Crystal; Symmetry; System; Method; Remark; Result
amorphous Y18.2Te10.2Lu9.5O62; -; -; ML-r2SCAN+rVV10; a learned potential made the glass; E 86 GPa
ScRhZn4; F-43m; (111) surface, from the bulk band edges; ML-r²SCAN; -; IP 4.04 eV